formula  method  remark  Vth change [V]
amorphous SiO2/HfO2 with a mixed-oxide dipole layer (75% Ti, 25% Sn)  ML-r2SCAN  a learned potential made the glass; this method failed a lab check; the HfO2 is largely crystalline  -0.130
amorphous SiO2/HfO2 with a mixed-oxide dipole layer (75% Pm, 25% Ga)  ML-r2SCAN  a learned potential made the glass; this method failed a lab check; the HfO2 is largely crystalline  -0.436
amorphous SiO2/HfO2 with a mixed-oxide dipole layer (50% Ba, 50% Ho)  ML-r2SCAN  a learned potential made the glass; this method failed a lab check; the HfO2 is largely crystalline  -0.921
amorphous SiO2/HfO2 with a mixed-oxide dipole layer (75% Th, 25% Ta)  ML-r2SCAN  a learned potential made the glass; this method failed a lab check; the HfO2 is largely crystalline  -0.331